# Surrogate-model predictions for known or invented materials (not simulated directly)

When a Br-for-O substitution (BrO) in ZnCdSe3O8 in P31m is calculated with ML-HSE (remark: further charges may be stable), the (+1/0) defect level above the top of the valence band is 2.6 eV.